C14H20N4S (space group P21), S migration by the vacancy mechanism, charge: 3, path: the easiest; ML-r2SCAN on a learned potential's paths; migration energy: 1.09 eV
crystalline Zr3WN4 on amorphous HfO2; ML-r²SCAN (remark: a learned potential made the glass); unrelaxed work of separation: 1.77 J m-2
BeSi4O9 (space group Aem2); ML-r²SCAN; electron effective mass m*: 0.56 m0
glassy Ag33Se59Te8; ML-r2SCAN with HSE06's shift (remark: a learned potential made the glass; this method failed a lab check); estimated Tauc bandgap Eg: 0.65 eV